Crystal & Space group & Functional & Estimated bandgap energy [eV] \\
\hline
LiZnAlF6 & P-31c, No. 163 & ML-HSE06 hybrid DFT & 8.58 \\